formula; symmetry; system; method; remark; result
trigonal CaIrSiO6; P-31c; (21-31) surface; ML-r²SCAN; -; surface energy per unit area 1.0 J/m^2
monoclinic LaNi3Bi9; C2/m; (001) surface; ML-RPBE; -; ΔE_CH3* (RPBE) 1.2 eV
a-SiMgON (23.2 at.% Si, 17.5 at.% Mg, 49.8 at.% O and 9.5 at.% N); -; -; ML-r²SCAN+rVV10; a learned potential made the glass; elastic modulus (E) 113 GPa
ZrW2 on top of AlGaSb2(110); -; -; ML-r²SCAN with HSE06 band edges; this method failed a lab check; Schottky barrier height for electrons 0.3 eV
amorphous Ge60Sr35Sc5 oxynitride with 37% N; -; -; ML-r²SCAN; a learned potential made the glass; formation energy -1.9 eV atom⁻¹
triclinic K2Ba8O8(O2); P1; -; ML-r²SCAN+rVV10; -; hole effective mass mh* 4 mₑ
LiMg2ReN4; Pmn21; -; ML-r²SCAN; -; predicted electronic band gap 3.3 eV
bilayer Mg2Al2Se5; -; -; ML-r²SCAN+rVV10; this method failed a lab check; W_sep 0.24 J/m^2
Os(0001)/1L BiOI; -; -; ML-r²SCAN+rVV10 with HSE06 band edges; this method failed a lab check; Schottky barrier height for electrons -0.5 eV
CuRh2Se4; Fd-3m; (100) surface; ML-RPBE; -; RPBE adsorption energy of H -0.1 eV
RbTbTe2; R-3m; Tb migration by the interstitial mechanism, charge: 2, path: the easiest; ML-HSE06 on a learned potential's paths; -; migration energy ΔEm 1.3 eV
orthorhombic Sc2Ca2O5; Pnnm; -; ML-r²SCAN+U; -; ΔHf -3.6 eV atom⁻¹